Lu2Sn2O7 (Fd-3m) by ML-r2SCAN → electronic permittivity 4.06
CaCl5 (Pbcm) by ML-HSE06 → electronic permittivity 3.31
orthorhombic HgSe4Te3 (Pmn2_1) by ML-HSE06 → electronic permittivity 12.9
Ag2B2Se3Te (C2) by ML-r2SCAN → electronic permittivity 8.7
KLiSn2Te3 (P63/mmc) by ML-r2SCANh → electronic permittivity 10.6
Ba4Sc2O7 (P21/c) by ML-r2SCAN → electronic permittivity 3.76
C9H9BrO3 (P21) by ML-HSE06 → electronic permittivity 2.77
monoclinic Bi2Mg2O7Se2Si2 (C2/c) by ML-HSE06 → electronic permittivity 4.97
orthorhombic lanthanum zirconate (La2Zr2O7) (Pbcm) by ML-HSE06, on the structure from r2SCAN → electronic permittivity 4.26
monoclinic AsO4Zn (C2/m) by ML-r2SCAN and r2SCAN+rVV10 → electronic permittivity 3.94
La4CuSb2H7 (C2) by ML-r2SCAN → electronic permittivity by r2SCAN 12.8
orthorhombic BaMnO5Sr2 (Ima2) by ML-HSE06 → electronic permittivity 4.29
orthorhombic Co3K2Se4 (Fmmm) by ML-r2SCAN → electronic permittivity by r2SCAN 6.87
monoclinic PoTe5Tl2 (Cc) by ML-r2SCAN and r2SCAN+rVV10 → electronic permittivity 23.0
cubic GeNi4O8Ti (F-43m) by ML-HSE06 → electronic permittivity 4.33
cubic Ni2S4Si (Fd-3m) by ML-r2SCAN → electronic permittivity by r2SCAN 10.6
C14H24Cl12CaN8Nb6 (Fm-3m) by ML-r2SCAN+rVV10 and HSE06 → electronic permittivity 3.32
cubic Hf3MoN6 (Ia-3) by ML-r2SCAN → electronic permittivity by r2SCAN 11.7
In4NiAs7F48 (P-1) by ML-r2SCAN+rVV10 and HSE06 → electronic permittivity 2.12
cubic Gd3Na5O10Y2 (P-43m) by ML-r2SCAN → electronic permittivity 3.48
TaBe2P2N5 (C2221) by ML-r2SCAN → electronic permittivity by r2SCAN 8.2
AgCu2F5 (P63/m) by ML-r2SCAN and HSE06 → electronic permittivity 2.67
monoclinic Ag3ClF2 (P2_1/c) by ML-r2SCAN → electronic permittivity by r2SCAN 4.42
NbSCl3 (P2/c) by ML-HSE06 → electronic permittivity 4.08